{"formula": "K3Na3FeCl8", "sg": "C2/m", "xc": "ML-HSE06", "estimated band gap [eV]": 3.9}
{"formula": "Mn3FeIr4Se2", "sg": "I4/mmm", "xc": "ML-r²SCAN", "shear modulus [GPa]": 45}
{"formula": "Hf₇B₄Ta₄", "sg": "Immm", "xc": "ML-r²SCAN", "plasma frequency [eV]": 3.1}
{"formula": "CsGd₂CuTe₄", "sg": "C2", "xc": "ML-r2SCAN+rVV10", "hole mass [m_e]": 0.6}
{"formula": "LaAlO₃/NaSbO₃ interface, strained to LaAlO₃ (001)", "xc": "an ML model of a dielectric-dependent hybrid+SOC", "remark": "this method failed a lab check", "hole barrier from the first layer into the second [eV]": 0.9}
{"formula": "Na₃Ni(CO₃)(VO₄)", "sg": "P2₁/m", "xc": "ML-HSE06", "electronic permittivity": 3.0}
{"formula": "Zn₂SnSe₄", "sg": "I4̄", "case": "Li incorporated on the Zn sublattice", "xc": "ML-r2SCAN+rVV10 with HSE06 band edges", "remark": "further charges may be stable", "transition level above valence band (+1/0) [eV]": 0.1}
{"formula": "interface between Pd₃Pb and AlGaAs₂ (110)", "xc": "ML-r2SCAN with HSE06 band edges", "remark": "this method failed a lab check", "electron barrier [eV]": 0.9}
{"formula": "a-HfO₂ with a SbV metal gate", "xc": "ML-r²SCAN", "remark": "a learned potential made the glass", "unrelaxed work of separation [J/m²]": 0.5}
{"formula": "amorphous N16Ge60Te24", "xc": "ML-r2SCAN+rVV10", "remark": "a learned potential made the glass", "Young's modulus [GPa]": 51}
{"formula": "MoSe₂ (0001) deposited on BeSiN₂ (100)", "xc": "ML-r2SCAN+rVV10", "remark": "this method failed a lab check", "work of separation [J/m²]": 0.4}
{"formula": "C12H18O2S", "sg": "I4/mmm", "xc": "ML-r2SCAN+U", "remark": "without LO-TO splitting", "highest zone-center phonon frequency [cm-1]": 3229}
{"formula": "Rb₂Ba₂SbP(213̄0)", "sg": "P6̄m2", "case": "from the bulk band edges", "xc": "ML-HSE06", "ionization energy [eV]": 2.4}
{"formula": "Zr5VC6", "sg": "C2/m", "case": "Zr and V on each other's sites, charge: 0", "xc": "ML-r²SCAN", "energy to exchange two nearby atoms [eV]": -0.1}
{"formula": "BaSnO₃", "sg": "Pm3̄m", "case": "vacancy-mediated O self-diffusion, ion charge: -2, path: the easiest", "xc": "ML-r2SCAN on a learned potential's paths", "migration barrier [eV]": 0.8}
{"formula": "Mg₄V₂O₉", "sg": "P2₁", "case": "V–Mg antisite pair, charge: 0", "xc": "ML-r²SCAN", "energy to exchange two nearby atoms [eV]": 1.6}
{"formula": "SmCrIrO₆", "sg": "P3̄1c", "xc": "ML-r2SCAN+U", "formation energy [eV/atom]": -2.1}
{"formula": "Hf₄Ti₇Zn₄Sn₆", "sg": "R3m", "xc": "ML-r²SCAN", "formation energy [eV/atom]": -0.4}
{"formula": "Ca₄In₃Co₂Pd₂Au(130)", "sg": "C2", "xc": "ML-RPBE", "adsorption energy of C by RPBE [eV]": 2.6}
{"formula": "NaNbO₃/LaGaO₃ interface, strained to BaTiO₃ (001)", "xc": "an ML model of a dielectric-dependent hybrid+SOC", "remark": "this method failed a lab check", "electron barrier from the first layer into the second [eV]": 2.2}
{"formula": "LuWN₂(001)", "sg": "Pnma", "xc": "ML-r2SCAN+rVV10", "work function [eV]": 4.3}
{"formula": "ZrGe on H-terminated diamond(111)", "xc": "ML-r²SCAN", "interface energy [J/m²]": 0.5}
{"formula": "Mg₂SnO₄", "sg": "I4/mmm", "xc": "ML-r2SCAN+U", "estimated band gap [eV]": 2.5}
{"formula": "Ga₀.₂₅In₀.₇₅As/AlAs interface, strained to InAs (001)", "xc": "ML-HSE06+SOC", "remark": "this method failed a lab check", "electron barrier from the first layer into the second [eV]": 0.8}